Machine-learning estimates for known or invented materials (not first-principles results)

- Co-Fe-B-Nb metallic glass (28 at.% Fe, 16 at.% B and 4 at.% Nb, balance Co): ML-DFT-r2SCAN (remark: a learned potential made the glass) material density 8.13 g cm⁻³
- a-Se-As-S (10 at.% As and 9 at.% S, balance Se): ML-r2SCAN+rVV10 (remark: a learned potential made the glass) material density 4.05 g cm⁻³
- amorphous Si81Ge19 oxynitride with 83% N: ML-r2SCAN+rVV10 (remark: a learned potential made the glass) material density 3.31 g cm⁻³
- amorphous Al71Si17Hf12 oxide: ML-r2SCAN+rVV10 (remark: a learned potential made the glass) material density 3.96 g cm⁻³
- amorphous B96Ni4 oxynitride with 42% N: ML-r2SCAN+rVV10 (remark: a learned potential made the glass) material density 2.13 g cm⁻³
- a-Sn26.6Zr5.7Te3.2O51.6N12.9: ML-r2SCAN+rVV10 (remark: a learned potential made the glass) material density 6.25 g cm⁻³
- a-Ta17.9Hf12.2La5.7O37.2N27: ML-r2SCAN+rVV10 (remark: a learned potential made the glass) material density 8.90 g cm⁻³
- amorphous silicon zirconium calcium boron oxide (Si0.6Zr0.15Ca0.15B0.1O1.8): ML-r2SCAN+rVV10 (remark: a learned potential made the glass) material density 2.82 g cm⁻³
- a-Si19.7Al10.1Sr6.3Zr5.9O29N29: ML-r2SCAN+rVV10 (remark: a learned potential made the glass) material density 3.61 g cm⁻³
- a-Hf21.2Al10.2La7.2Sr3.8O28.8N28.8: ML-r2SCAN+rVV10 (remark: a learned potential made the glass) material density 7.30 g cm⁻³
- Zr-B-Pd metallic glass (16 at.% B and 6 at.% Pd, balance Zr): ML-DFT-r2SCAN (remark: a learned potential made the glass) material density 6.60 g cm⁻³
- a-Ge-Te-Ga (34 at.% Te and 28 at.% Ga, balance Ge): ML-r2SCAN+rVV10 (remark: a learned potential made the glass) material density 5.38 g cm⁻³